{"formula": "rhombohedral BaBi₂ZrO₆", "sg": "R3", "xc": "ML-DFT-r2SCAN", "electron effective mass [m_0]": 1.06}
{"formula": "Zn3O2S", "sg": "Cc", "xc": "ML-HSE06 with spin-orbit coupling where it matters, over all directions", "electron effective mass [m_0]": 0.220}